Surrogate-model predictions

[ML-r²SCAN+rVV10] hexagonal Cr2AlC (0001)/trigonal Ti6O (0001): work of separation W_sep = 5.35 J/m^2
[ML-r²SCAN+rVV10] Pm-3m ScRh3(110) on C2/m Al2O3(100) (remark: this method failed a lab check: work of separation): work of separation W_sep = 1.22 J/m^2
[ML-r²SCAN+rVV10] tetragonal Ti5Se4 (110)/tetragonal WSi2 (001): work of separation W_sep = 1.43 J/m^2
[ML-r²SCAN+rVV10] P63/mmc Os(0001) on Pm-3m Pd3Sn(100): work of separation W_sep = 4.41 J/m^2
[ML-r²SCAN+rVV10] Fm-3m HfN(100) on I4/mmm Ba2SnO4(001) (remark: this method failed a lab check: work of separation): work of separation W_sep = 1.01 J/m^2
[ML-r²SCAN+rVV10] cubic ZrIr3 (100)/NaTl-type LiGa (100): work of separation W_sep = 3.95 J/m^2
[ML-r²SCAN+rVV10] KCl (001) (rock salt structure)–Al (001) interface (remark: this method failed a lab check: a work of adhesion's change between two substrates): work of separation W_sep = 0.27 J/m^2
[ML-r²SCAN+rVV10] rock-salt NdTe (100)/orthorhombic Te2SO7 (010) (remark: this method failed a lab check: work of separation): work of separation W_sep = 0.66 J/m^2
[ML-r²SCAN+rVV10] Fd-3m LiZn(111) on Fm-3m NbN(100): work of separation W_sep = 1.43 J/m^2
[ML-r²SCAN+rVV10] cubic TiC (100)/orthorhombic TlF3 (010) (remark: this method failed a lab check: work of separation): work of separation W_sep = 2.51 J/m^2
[ML-r²SCAN+rVV10] orthorhombic LaRh (001)/hexagonal InGaO3 (0001) (remark: this method failed a lab check: work of separation): work of separation W_sep = 3.56 J/m^2
[ML-r²SCAN+rVV10] cubic Ir (110)/orthorhombic MoP2 (010): work of separation W_sep = 3.7 J/m^2